The following values are all machine-learning estimates of the named functional's results, rather than calculations or measurements. Some random noise has been added.

The estimated DFT-HSE06 value of the E<sub>b</sub> for neutral pair from neutral constituents (> 0 is attractive) for a pair made of Zr-site Mg and a Pd interstitial defect (Mg<sub>Zr</sub>–Pd<sub>i</sub>) in baddeleyite (ZrO<sub>2</sub>) is 5.6 eV.
The binding energy (positive if they attract) (between neutral defects) for the zirconium-tellurium pair (Zr_Zn–Te_S) in cubic ZnS, according to estimated DFT-HSE06, is 0.4 eV.
[estimated DFT-HSE06] The binding energy (positive if they attract) (between neutral defects) for the Ta–S complex (Ta_Hf–S_O) in m-hafnium dioxide is 0.0 eV.
Turning to As on Te's site next to interstitial Zn in zinc-blende CdTe (F-43m), the estimated DFT-HSE06 complex binding energy (energy cost of separating the pair) for neutral pair from neutral constituents amounts to 1.8 eV.
